Neural-network predictions (not simulated directly)

Calculations on Ag2BaF8 in I422 with ML-r2SCAN yield a hole mass of 5.7 mₑ.

Calculations on C26H18I2N2Ni in P-1 with ML-r²SCAN+rVV10 yield a hole mass of 9.0 mₑ.

With ML-r²SCAN+rVV10, we obtain for SrLiIBr2 in P21/m a hole mass of 2.14 mₑ.

Calculations on Ga2PbO4 in Pnma with ML-r2SCAN yield a hole mass of 1.82 mₑ.

With ML-r²SCAN+rVV10, we obtain for C15H19BBr2Fe in P-1 a hole mass of 33 mₑ.

With ML-r2SCAN, we obtain for Sn2CaRb3F9 in P-3m1 a hole mass of 1.81 mₑ.

Calculations on Ag2SrSiS4 in I222 with ML-r²SCAN+rVV10 yield a hole mass of 0.45 mₑ.

Calculations on LiCuP2O7 in C2 with ML-r2SCAN yield a hole mass of 5.3 mₑ.

With ML-r²SCAN+U, we obtain for La2GaInO6 in P21/c a hole mass of 1.93 mₑ.

Calculations on CeB4O8H2Cl in Cc with ML-r²SCAN+U yield a hole mass of 43 mₑ.

With ML-r2SCAN, we obtain for ordered Ba0.5Sr0.5AgOF in P4mm a hole mass of 1.34 mₑ.

Calculations on KAl11O17 in P63/mmc with ML-r2SCAN yield a hole mass of 3.4 mₑ.